Estimated by a model fitted to DFT

When an AgCd2GaS4(100)/Ag2GeS3(110) stack is calculated with surrogate r2SCAN+rVV10, the ideal work of separation is 1.02 J m⁻².
We ran surrogate r2SCAN+rVV10 on a Pd(111)/CaCrO4(100) stack (remark: this method failed a lab check: work of separation) and found that its ideal work of separation is 0.93 J m⁻².
We ran surrogate r2SCAN+rVV10 on K(110) deposited on Sn-terminated Zr2SnC(0001) (remark: this method has passed no lab check, and failed one on pairs that react) and found that its ideal work of separation is 1.42 J m⁻².
We ran surrogate r2SCAN+rVV10 on a Sc5Ge3(0001)/TaSi2(0001) stack and found that its ideal work of separation is 3.05 J m⁻².
We ran surrogate r2SCAN+rVV10 on a BaAg5(11-21)/NbP(001) stack and found that its ideal work of separation is 2.46 J m⁻².
We ran surrogate r2SCAN+rVV10 on a ZnO(10-10)/SrO2(001) stack and found that its ideal work of separation is 0.83 J m⁻².
We ran surrogate r2SCAN+rVV10 on a LaCu2(10-10)/AgGaTe2(110) stack (remark: this method failed a lab check: work of separation) and found that its ideal work of separation is 1.63 J m⁻².
We ran surrogate r2SCAN+rVV10 on a Na(110)/NbO(100) stack and found that its ideal work of separation is 1.12 J m⁻².
When a W5Si3(110)/YZn(110) stack is calculated with surrogate r2SCAN+rVV10, the ideal work of separation is 3.28 J m⁻².
When a TaGe2(10-10)/Ta3B2(100) stack is calculated with surrogate r2SCAN+rVV10, the ideal work of separation is 4.34 J m⁻².
When F-43m AlP(110) on Pnma LaScO3(100) is calculated with surrogate r2SCAN+rVV10, the ideal work of separation is 2.03 J m⁻².
When Pm-3n Mo3Si(100) on Fd-3m HfMo2(100) is calculated with surrogate r2SCAN+rVV10, the ideal work of separation is 5.41 J m⁻².
When a cubic ZrO2(111)/InSiTe3(0001) stack is calculated with surrogate r2SCAN+rVV10, the ideal work of separation is 0.31 J m⁻².
When a PaIr3(100)/Pt(111) stack is calculated with surrogate r2SCAN+rVV10, the ideal work of separation is 4.77 J m⁻².
When a PdGa(100)/FePd(001) stack is calculated with surrogate r2SCAN+rVV10, the ideal work of separation is 3.39 J m⁻².
When Hf(0001) on HfGeO4(112) (scheelite structure) is calculated with surrogate r2SCAN+rVV10 (remark: this method failed a lab check: a work of adhesion's change between two substrates), the ideal work of separation is 3.42 J m⁻².
When a Si(100)/Ba2In2O5(100) stack is calculated with surrogate r2SCAN+rVV10, the ideal work of separation is 2.73 J m⁻².
We ran surrogate r2SCAN+rVV10 on a CoSi(100)/VTc(110) stack and found that its ideal work of separation is 4.6 J m⁻².
When Sn(100) deposited on NbSi2(0001) is calculated with surrogate r2SCAN+rVV10 (remark: this method has passed no lab check, and failed one on pairs that react), the ideal work of separation is 1.86 J m⁻².
When a Zn2SnO4(001) [spinel (100)]/SrS2(001) stack is calculated with surrogate r2SCAN+rVV10, the ideal work of separation is 1.11 J m⁻².
When a LuMg(100)/CuAu(001) stack is calculated with surrogate r2SCAN+rVV10, the ideal work of separation is 3.77 J m⁻².
We ran surrogate r2SCAN+rVV10 on Fm-3m VN(100) on Fm-3m SrS(100) (remark: this method failed a lab check: work of separation) and found that its ideal work of separation is 0.67 J m⁻².
When Sc(0001) deposited on AlF3(10−10) is calculated with surrogate r2SCAN+rVV10 (remark: this method failed a lab check: a work of adhesion's change between two substrates), the ideal work of separation is 1.87 J m⁻².
When R-3m CuInO2(01-12) on P42/mnm ZnF2(110) is calculated with surrogate r2SCAN+rVV10, the ideal work of separation is 0.72 J m⁻².
When a SrS(100)/SrHCl(001) stack is calculated with surrogate r2SCAN+rVV10, the ideal work of separation is 0.63 J m⁻².
We ran surrogate r2SCAN+rVV10 on Sr(001) deposited on Ti-terminated Ti3SiC2(0001) (remark: this method has passed no lab check, and failed one on pairs that react) and found that its ideal work of separation is 1.58 J m⁻².
We ran surrogate r2SCAN+rVV10 on a NiSb2(010)/AlNbO4(110) stack (remark: this method failed a lab check: work of separation) and found that its ideal work of separation is 0.69 J m⁻².
We ran surrogate r2SCAN+rVV10 on Fm-3m PtIn2(111) on Fm-3m HfC(100) and found that its ideal work of separation is 1.37 J m⁻².
We ran surrogate r2SCAN+rVV10 on an AuSn(0001)/Ni2Si(001) stack and found that its ideal work of separation is 2.75 J m⁻².
We ran surrogate r2SCAN+rVV10 on Au(111) deposited on MgCO3(10−14) (remark: this method failed a lab check: a work of adhesion's change between two substrates) and found that its ideal work of separation is 0.45 J m⁻².
When a Zn(0001)/WB(001) stack is calculated with surrogate r2SCAN+rVV10, the ideal work of separation is 2.39 J m⁻².
We ran surrogate r2SCAN+rVV10 on a Hf2Te(100)/Mo2B(101) stack and found that its ideal work of separation is 2.86 J m⁻².